Estimates, from a fitted model

# ML-estimated band-gap energy [eV]; ML-estimated bulk modulus [gigapascals]; ML-estimated heat of formation [eV/atom]; ML-estimated Debye temperature [kelvins]; ML-estimated thermal conductivity [W/m·K]
HgPb<sub>3</sub>K<sub>2</sub>Se<sub>8</sub> = 1.4 22.5 -0.54 140 0.48
GaSe<sub>0.5</sub>Te<sub>0.5</sub> = 1.7 32.9 -0.68 193 7.7
ZrSi<sub>3</sub>P<sub>3</sub> = 0.79 86 -0.50 489 6.4
Sn<sub>0.4</sub>Sb<sub>0.6</sub>O<sub>2</sub> = 3.1 114 -1.68 409 6.7
Rb2SrCr2O8 = 2.7 38.9 -2.26 284 1.6
Sn<sub>2</sub>CdNa<sub>2</sub>Te<sub>6</sub> = 1.1 18.4 -0.48 128 0.54
Cs<sub>2</sub>Si<sub>2</sub>Hg<sub>2.7</sub>Cd<sub>0.3</sub>S<sub>8</sub> = 2.9 24.0 -0.84 164 0.43
BaCa2Sb2 = 1.7 30.4 -1.21 210 2.9
RhAg<sub>3</sub>Se<sub>3</sub> = 0.47 63 -0.23 168 0.50
Al<sub>3</sub>SrSb<sub>6</sub>P<sub>2</sub> = 0.59 46.5 -0.38 242 2.3
LiIn<sub>0.3</sub>Al<sub>0.7</sub>S<sub>1.88</sub>Se<sub>0.12</sub> = 3.9 44.1 -1.36 347 2.7
ordered Hf<sub>0.75</sub>Ti<sub>0.25</sub>O<sub>2</sub> [Pbcn] = 3.7 169 -3.65 463 3.2
La<sub>2.03</sub>Ca<sub>0.97</sub>Te<sub>4</sub> = 1.3 43.9 -1.78 187 1.1
Ca0.3Sr2.7Nb2MgO9 = 3.8 142 -3.23 501 2.3
BaCaMg0.8Zn0.2P2 = 1.7 47.9 -1.19 325 1.6
Na<sub>8</sub>Ge<sub>5</sub>Te<sub>9</sub>Se<sub>5</sub> = 1.2 21.1 -0.64 165 0.60
FeTe<sub>0.3</sub>S<sub>0.7</sub> = 0.64 47.1 -0.42 251 3.5
Zn<sub>0.62</sub>Cd<sub>0.38</sub>S = 3.0 70 -0.92 282 5.0
Be<sub>2</sub>Te<sub>3</sub>O<sub>8</sub> [C2/c] = 4.0 42.3 -1.73 303 2.4
Nd(CuS)3 = 1.7 76 -1.05 294 1.0
CuGa<sub>0.68</sub>In<sub>0.32</sub>S<sub>2</sub> = 2.0 82 -0.69 318 3.2
InAs<sub>0.53</sub>Sb<sub>0.47</sub> = 0.13 54 -0.20 223 8
Tl<sub>2</sub>N<sub>8</sub>O<sub>7</sub> = 3.4 18.4 -0.04 179 1.3
InSb<sub>0.97</sub>Bi<sub>0.03</sub> = 0.17 47.4 -0.14 203 7.3
Cd<sub>3</sub>Cl<sub>2</sub>Te<sub>2</sub> = 2.6 30.1 -0.82 150 0.64
MnEu4S6O [P63mc] = 1.6 77 -2.16 260 1.6
GeS<sub>3</sub> = 2.7 13.8 -0.35 217 3.4
K<sub>1.8</sub>Rb<sub>1.2</sub>Ag<sub>9</sub>P<sub>4</sub>S<sub>16</sub> = 2.6 36.2 -0.52 203 0.33
SnV<sub>2</sub>S<sub>6</sub> = 0.61 46.8 -0.77 283 3.0
Ba<sub>2</sub>Mg<sub>0.07</sub>Zn<sub>0.13</sub>B<sub>2</sub>S<sub>5.2</sub> = 3.5 33.4 -1.44 239 1.1
Sc<sub>1.5</sub>Al<sub>0.5</sub>O<sub>3</sub> [Ia-3] = 6.2 197 -3.84 731 11
Si<sub>0.99</sub>Sn<sub>0.01</sub> = 1.1 94 -0.05 608 56